A fitted model's guesses:

formula	symmetry	theory	effective hole mass [m_e]
GaAl2V3O12	I212121	ML-r2SCAN meta-GGA	6.9